Surrogate-model predictions

zinc-blende GaAs, complex of a Li interstitial and a Mn interstitial by estimated HSE06 => defect-pair binding energy for Li_i(+1) + Mn_i(0) → Li_i–Mn_i(+1) 0.18 eV
sphalerite (ZnS), Nb_Zn-F_i pair by ML-predicted HSE06 => binding energy of the neutral pair 2.79 eV
β-Ga2O3, Mo occupying one Ga site next to interstitial H by ML-estimated HSE06 => binding energy (positive if they attract) (Mo_Ga(+1) + H_i(+1) → Mo_Ga–H_i(+2)) -0.32 eV
2H-MoS2 (P63/mmc), fluorine substituting for sulfur paired with gallium on the sulfur site by ML-predicted HSE06 => charge-conserving binding energy for F_S(+1) + Ga_S(0) → F_S–Ga_S(+1) 0.42 eV
α-Al2O3, Nb_Al substitution beside a Mn atom occupying an Al site by ML-HSE06 (remark: shallow levels aren't counted) => -2/-3 level below the conduction band minimum 0.25 eV
anatase TiO2 (I41/amd), Ni_Ti-V_Ti complex by ML-predicted HSE06 (remark: shallow levels aren't counted) => (0/-1) level measured from the valence band maximum 1.67 eV
rutile SnO2, nearest-neighbor pair of a copper atom at an interstitial site and substitutional iron on the tin sublattice by ML-predicted HSE06 => energy lowering upon pairing, Fe_Sn(0) + Cu_i(+1) → Fe_Sn–Cu_i(+1) 0.51 eV
monoclinic ZrO2 (P21/c), Si on O's site next to interstitial vanadium (V, which isn't a vacancy) by ML-predicted HSE06 (remark: shallow levels aren't counted) => (3+/+) defect level above the top of the valence band 2.58 eV
4H-SiC, nearest-neighbour pair of the Mn-on-C substitution and a single O interstitial by ML-HSE06 => binding energy (positive if they attract) (Mn_C(0) + O_i(-2) → Mn_C–O_i(-2)) 1.27 eV
tetragonal SrTiO3, La at a site normally held by Sr directly beside one N atom in place of a host O atom by ML-predicted HSE06 => complex binding energy for total charge 0 -0.1 eV
diamond, first-neighbour pair formed by a single Ni interstitial and a single N interstitial by ML-estimated HSE06 => binding energy (positive if they attract) (Fermi level at mid-gap) 2.44 eV
c-BN, C on B's site next to Ta on B's site by ML-estimated HSE06 (remark: shallow levels aren't counted) => transition level above valence band (0/-1) 4.71 eV